Estimates, from a fitted model

For each compound: ML-estimated band gap [eV]; ML-estimated modulus of rigidity [GPa]; ML-estimated volume per atom [Å³]
Na2CdGe2Se0.1S5.9: 2.8 12 24.1
Bi4 S9 Sr3: 1.1 25 26.0
In3 N7 Pb2 Re2 S3: 1.7 25 18.95
Zn0.93Ca0.07O (P6_3mc): 3.3 39 12.34
Sr4Br0.9Cl5.1O: 6.5 18 25.7
Ca7 Mo2 O23 Sn1 Te4: 3.7 28 15.09
Ba3GeBi2PdSe9: 0.9 17 29.2
Li2SnTe0.95Ti0.05O6: 3.9 71 10.68
Cs2AgBiBr5.82I0.18: 2.2 9 36.5
Li2.55Na0.45CeBi2: 0.33 26 24.8
P0.15Bi2.85AlTeO9: 3.1 44 13.63
Ce1.9Pr0.1O3: 2.6 52 16.27
Na3 O6 Si2 Tl1: 4.5 29 13.89
SnSbSe: 0.65 19 27.8
K2AgBi0.3Sb0.7Cl6: 2.6 8 29.0
GaAs0.8Bi0.2: 0.50 39 24.2